{"formula": "Rb₂PtO₂", "sg": "No. 71", "case": "neutral vacancy on the platinum sublattice, Pt-rich", "xc": "ML-DFT-r2SCAN", "formation energy E_f [eV]": 2.15}
{"formula": "iodine in aluminum at 400 K", "xc": "ML-DFT-r2SCAN", "Gibbs energy of GB segregation [eV]": -1.81}
{"formula": "ScAlSi₂O₆", "sg": "No. 14", "xc": "ML-DD-r2SCANH with spin-orbit coupling", "estimated band gap [eV]": 6.51}
{"formula": "monolayer HfS2 on Os(0001)", "xc": "ML-r2SCAN+rVV10", "work per unit area to rigidly separate the interface [J m-2]": 1.40}
{"formula": "amorphous Ge43Si15Sb8S15Te19", "xc": "ML-r2SCAN+D3", "remark": "a learned potential made the glass", "estimated E_gap (excl. tail states) [eV]": 1.19}
{"formula": "monolayer GaTe contacted by VN(100)", "xc": "ML-r2SCAN+rVV10", "work per unit area to rigidly separate the interface [J m-2]": 0.40}
{"formula": "Zr2TaRe3", "sg": "R-3m", "xc": "ML-DFT-r2SCAN", "bulk modulus K [GPa]": 242}
{"formula": "NiBe3Se4", "sg": "P-43m", "xc": "ML-DFT-r2SCAN", "remark": "without LO-TO splitting", "highest-frequency Γ mode without LO–TO splitting [cm^-1]": 547}
{"formula": "amorphous SiO2/HfO2 with an oxide layer of 75% Lu and 25% V", "xc": "ML-DFT-r2SCAN", "remark": "a learned potential made the glass; this method failed a lab check; the HfO2 is largely crystalline", "V_th shift [V]": -0.171}
{"formula": "bilayer of BiO₂", "xc": "ML-r2SCAN+rVV10", "remark": "this method failed a lab check", "work of adhesion (W_ad) [J m-2]": 0.498}
{"formula": "amorphous Sb22Si14B12Se52", "xc": "ML-r2SCAN+rVV10", "remark": "a learned potential made the glass", "mass per unit volume [g cm⁻³]": 4.15}
{"formula": "ErYO₂(SeO₄)", "sg": "No. 9", "case": "neutral vacancy on the oxygen sublattice, O-rich", "xc": "ML-DFT-r2SCAN", "formation energy E_f [eV]": 1.37}